Neural-network predictions for real and hypothetical materials (not first-principles results):

With ML-r2SCAN with hybrid band edges, we obtain for the a-Dy0.8Hf0.2O1.6/GaAs heterojunction (remark: a learned potential made the glass; this method failed a lab check; 4f levels left out) a conduction band discontinuity (insulator relative to the semiconductor) of 1.85 eV.
With ML-r2SCAN with hybrid band edges, we obtain for the a-Nd0.8P0.2O1.7/Si heterojunction (remark: a learned potential made the glass; this method failed a lab check; 4f levels left out) a conduction band discontinuity (insulator relative to the semiconductor) of 2.32 eV.
Calculations on the a-Ti0.8Sc0.2O1.9/4H-SiC heterojunction with ML-r2SCAN with hybrid band edges (remark: a learned potential made the glass; this method failed a lab check) yield a conduction band discontinuity (insulator relative to the semiconductor) of -0.36 eV.
Calculations on the a-B0.6Al0.4O0.91N0.39/4H-SiC heterojunction with ML-r2SCAN with hybrid band edges (remark: a learned potential made the glass; this method failed a lab check) yield a conduction band discontinuity (insulator relative to the semiconductor) of 2.09 eV.
With ML-r2SCAN with hybrid band edges, we obtain for the a-Ta0.8Ba0.2O2.2/monolayer MoTe2 heterojunction (remark: a learned potential made the glass; this method failed a lab check) a conduction band discontinuity (insulator relative to the semiconductor) of 1.11 eV.
Calculations on the a-Ho0.9Hf0.1O1.55/GaN heterojunction with ML-r2SCAN with hybrid band edges (remark: a learned potential made the glass; this method failed a lab check; 4f levels left out) yield a conduction band discontinuity (insulator relative to the semiconductor) of 1.35 eV.
With ML-r2SCAN with hybrid band edges, we obtain for the a-Sc0.6Zr0.4O1.46N0.16/4H-SiC heterojunction (remark: a learned potential made the glass; this method failed a lab check) a conduction band discontinuity (insulator relative to the semiconductor) of 0.25 eV.
Calculations on amorphous Ho0.7Ba0.3O1.16N0.13 on GaN with ML-r2SCAN with hybrid band edges (remark: a learned potential made the glass; this method failed a lab check; 4f levels left out) yield a conduction band discontinuity (insulator relative to the semiconductor) of 1.13 eV.
With ML-r2SCAN with hybrid band edges, we obtain for the a-La0.6Ba0.4O1.46Zn0.16/InP heterojunction (remark: a learned potential made the glass; this method failed a lab check) a conduction band discontinuity (insulator relative to the semiconductor) of 2.10 eV.
With ML-r2SCAN with hybrid band edges, we obtain for the a-Al0.8In0.2O1.5/SiGe heterojunction (remark: a learned potential made the glass; this method failed a lab check) a conduction band discontinuity (insulator relative to the semiconductor) of 0.73 eV.
Calculations on amorphous Y0.7Zr0.3O1.65 on monolayer WSe2 with ML-r2SCAN with hybrid band edges (remark: a learned potential made the glass; this method failed a lab check) yield a conduction band discontinuity (insulator relative to the semiconductor) of 2.48 eV.
Calculations on amorphous Zr0.9Nb0.1O1.25N0.53 on GaN with ML-r2SCAN with hybrid band edges (remark: a learned potential made the glass; this method failed a lab check) yield a conduction band discontinuity (insulator relative to the semiconductor) of 0.46 eV.